Estimated by a model fitted to DFT

Calculations on the Ta_Ga-P_i complex in zinc-blende GaP with ML-HSE06 (remark: shallow levels aren't counted) yield a +2/+1 thermodynamic level (from VBM) of 0.11 eV.
With estimated HSE06, we obtain for substitutional Ba on the C site directly beside Ag occupying one Si site in 4H-SiC (remark: shallow levels aren't counted) a ε(-2/-3) referenced to the valence band edge of 2.82 eV.
With ML-HSE06, we obtain for a complex of substitutional C on the N sublattice and a N interstitial in hexagonal GaN (remark: shallow levels aren't counted) a thermodynamic +4/+3 level above the valence band of 0.33 eV.
Calculations on one Zr atom in an interstitial position adjacent to La occupying one Zr site in monoclinic ZrO2 with surrogate HSE06 (remark: shallow levels aren't counted) yield a thermodynamic +1/0 level above the valence band of 4.4 eV.
With estimated HSE06, we obtain for In on Hf's site next to La on Hf's site in ferroelectric orthorhombic HfO2 (remark: shallow levels aren't counted) a +1/0 charge-state transition energy above the VBM of 0.52 eV.
Calculations on Ga on O's site next to N on O's site in β-Ga2O3 with ML-predicted HSE06 (remark: shallow levels aren't counted) yield a transition level above valence band (+4/+2) of 1.69 eV.
Calculations on Ti on Al's site next to interstitial Cu in zinc-blende AlAs in F-43m with surrogate HSE06 (remark: shallow levels aren't counted) yield a ε(+2/+1) above the valence band maximum of 0.58 eV.
With surrogate HSE06, we obtain for the Si_N-Be_i pair in 2H-AlN (remark: shallow levels aren't counted) a +3/+2 level relative to the VBM of 0.97 eV.
With estimated HSE06, we obtain for the S-on-O substitution next to an interstitial O atom in α-Al2O3 (remark: shallow levels aren't counted) a +3/+2 thermodynamic level (from VBM) of 0.94 eV.
Calculations on the Fe_i defect as a nearest neighbour of a single Bi atom replacing Ge in germanium with estimated HSE06 (remark: shallow levels aren't counted) yield an energy of the +2/+1 transition above the valence band top of 0.18 eV.